Estimates from a network trained on simulations (not calculations).

With ML-r2SCAN+rVV10 with HSE06 band edges, we obtain for the Ba2ZnAs2(110) (Ibam)/Sr2TiO4(001) (I4/mmm) heterointerface a valence offset (film less substrate) of 2.88 eV.

Calculations on the Th3N4(0001) (R-3m)/AlInP2(001) (P-4m2) [zincblende (100)] heterointerface with ML-r2SCAN+rVV10 with HSE06 band edges yield a valence offset (film less substrate) of -0.04 eV.

With ML-r2SCAN+rVV10 with HSE06 band edges, we obtain for the Sr4As2O(110) (I4/mmm)/ZnPtF6(01-12) (R-3) heterointerface a valence offset (film less substrate) of 3.28 eV.

With ML-r2SCAN+rVV10 with HSE06 band edges, we obtain for the AlP(110) (F-43m)/Al2O3(0001) (R-3c) heterointerface a valence offset (film less substrate) of 2.70 eV.

Calculations on R-3m LaCuO2(01-12) on P63/mmc BN(0001) with ML-r2SCAN+rVV10 with HSE06 band edges yield a valence offset (film less substrate) of 1.41 eV.

Calculations on the Pr2O3(0001) (P-3m1)/KLuS2(0001) (R-3m) heterointerface, coincidence cell 2 with ML-r2SCAN+rVV10 with HSE06 band edges (remark: 4f levels left out) yield a valence offset (film less substrate) of -3.95 eV.

Calculations on the BaTiO3(11-20) (R3m)/SrCN2(11-20) (R-3m) heterointerface with ML-r2SCAN+rVV10 with HSE06 band edges yield a valence offset (film less substrate) of -1.08 eV.

With ML-r2SCAN+rVV10 with HSE06 band edges, we obtain for R-3m NaYS2(10-11) on R-3c Al2O3(0001) a valence offset (film less substrate) of 1.57 eV.